Estimated by a model fitted to DFT

Calculations on tetragonal dihafnium silicide (101) covered by hexagonal cadmium (10-10) with ML-r2SCAN+rVV10 yield a work of separation W_sep of 2.28 J m-2.
Calculations on hexagonal nickel antimonide (10-10) covered by tetragonal niobium phosphide (103) with ML-r2SCAN+rVV10 yield a work of separation W_sep of 1.46 J m-2.
Calculations on rhombohedral chromium triiodide (0001) covered by α-Ta (110) with ML-r2SCAN+rVV10 (remark: this method failed a lab check: work of separation) yield a work of separation W_sep of 1.25 J m-2.
Calculations on Im-3m Cr(100) on P63/mmc Ti3Al(0001) with ML-r2SCAN+rVV10 yield a work of separation W_sep of 3.21 J m-2.
With ML-r2SCAN+rVV10, we obtain for tetragonal KAgO (110) covered by fcc gold (111) (remark: this method failed a lab check: work of separation) a work of separation W_sep of 0.71 J m-2.
With ML-r2SCAN+rVV10, we obtain for hexagonal zinc oxide (10-10) covered by zircon-type terbium vanadate (110) a work of separation W_sep of 1.01 J m-2.
Calculations on trigonal Ce2N2Se (01-11) covered by orthorhombic cobalt monoboride (210) with ML-r2SCAN+rVV10 (remark: this method failed a lab check: work of separation) yield a work of separation W_sep of 1.94 J m-2.
Calculations on Fm-3m ZrB12(100) on Fm-3m Ca(100) with ML-r2SCAN+rVV10 yield a work of separation W_sep of 2.57 J m-2.
Calculations on bcc chromium (100) covered by tetragonal MnPd (001) with ML-r2SCAN+rVV10 yield a work of separation W_sep of 4.43 J m-2.
With ML-r2SCAN+rVV10, we obtain for P21/c MoO2(10-1) on R-3m RbLaS2(0001) (remark: this method failed a lab check: work of separation) a work of separation W_sep of 0.34 J m-2.
Calculations on Cmcm BaPd(010) on Fd-3m LaRu2(110) with ML-r2SCAN+rVV10 yield a work of separation W_sep of 1.72 J m-2.
With ML-r2SCAN+rVV10, we obtain for cubic SiGe (110) covered by tetragonal tin (100) (remark: this method failed a lab check: work of separation) a work of separation W_sep of 1.47 J m-2.
With ML-r2SCAN+rVV10, we obtain for rhombohedral gallium fluoride (01-12) covered by orthorhombic titanium monosilicide (210) (remark: this method failed a lab check: work of separation) a work of separation W_sep of 1.13 J m-2.
Calculations on P-31c Ti3O(0001) on F-43m InAs(111)A with ML-r2SCAN+rVV10 (remark: this method failed a lab check: work of separation) yield a work of separation W_sep of 2.56 J m-2.
Calculations on cubic cadmium sulfide (100) covered by cubic gallium arsenide (110) with ML-r2SCAN+rVV10 yield a work of separation W_sep of 1.05 J m-2.
With ML-r2SCAN+rVV10, we obtain for Pm-3m Ni3Si(100) on Fddd TiSi2(001) a work of separation W_sep of 5.13 J m-2.
Calculations on orthorhombic BaAg2 (011) covered by fcc platinum (111) with ML-r2SCAN+rVV10 yield a work of separation W_sep of 2.68 J m-2.
With ML-r2SCAN+rVV10, we obtain for antifluorite sodium telluride (110) covered by trigonal SrMg2As2 (10-11) a work of separation W_sep of 0.46 J m-2.
Calculations on P42/mnm ZnF2(100) on F-43m BeTe(110) with ML-r2SCAN+rVV10 yield a work of separation W_sep of 1.27 J m-2.
With ML-r2SCAN+rVV10, we obtain for Cmcm YSi(111) on Pnma ThSe2(100) (remark: this method failed a lab check: work of separation) a work of separation W_sep of 0.98 J m-2.
With ML-r2SCAN+rVV10, we obtain for I-43d Th3P4(110) on F-43m CdS(110) a work of separation W_sep of 1.05 J m-2.
Calculations on Pm-3m TiIr3(100) on P-6m2 WC(11-20) with ML-r2SCAN+rVV10 yield a work of separation W_sep of 5.15 J m-2.
With ML-r2SCAN+rVV10, we obtain for NaCl-type lithium hydride (100) covered by cubic iron(II,III) oxide (110) (remark: this method failed a lab check: work of separation) a work of separation W_sep of 1.42 J m-2.
With ML-r2SCAN+rVV10, we obtain for CsCl-type LiTl (110) covered by NaCl-type holmium arsenide (100) a work of separation W_sep of 0.98 J m-2.